crystal & symmetry & method & remark & result \\
\hline
monolayer WSe$_{2}$/NbSe$_{2}$ interface & - & ML-r2SCAN+rVV10 & - & unrelaxed work of separation 0.32 J/m² \\
cubic Sc$_{3}$InN (110)/monoclinic La$_{2}$Si$_{2}$O$_{7}$ (011) & - & ML-r2SCAN+rVV10 & this method failed a lab check & work of separation 1.50 J/m² \\
Ge–Al$_{0.1875}$Ga$_{0.8125}$As$_{0.5625}$P$_{0.4375}$ heterointerface, (110) orientation, at the in-plane lattice constant of Si & - & ML-HSE06 + SOC & this method failed a lab check & electron barrier from the first layer into the second 0.28 eV \\
LiMg$_{3}$BiTe$_{2}$ & Pmn2$_{1}$ & ML-r2SCAN+rVV10 & - & electron effective mass 0.229 electron masses \\
Pu$_{2}$O$_{2}$(CN$_{2}$) & P$\bar{3}$m1 & ML-r2SCAN & - & formation energy -2.08 eV per atom \\
Cs$_{3}$Sr$_{2}$PaSe$_{6}$ & C2/m & ML-r2SCAN+rVV10 & - & predicted band gap 2.02 eV \\
a-Si–Mg–B–Al–O (17.2 at.% Si, 8 at.% Mg, 6.9 at.% B, 6.1 at.% Al and 61.8 at.% O) & - & ML-r2SCAN with HSE06's shift & a learned potential made the glass; this method failed a lab check & predicted Tauc gap 6.55 eV \\
YN$_{2}$ & P2$_{1}$/c & ML-r2SCAN & - & electron effective mass 0.80 electron masses \\